{"formula": "Ga2MoN4", "sg": "R3m", "xc": "ML-r²SCAN", "B [GPa]": 154}
{"formula": "Rh₃SnIn₃Mg₂", "sg": "R3̄m, rhombohedral", "xc": "ML-r²SCAN", "B [GPa]": 106}
{"formula": "CaCN₃H₆Cl₃", "sg": "C2/c, monoclinic", "xc": "ML-r2SCAN+rVV10", "B [GPa]": 19}
{"formula": "V₅Li₆Cs₃Cl₂₁", "sg": "C222, orthorhombic", "xc": "ML-r2SCAN+U+rVV10", "B [GPa]": 20}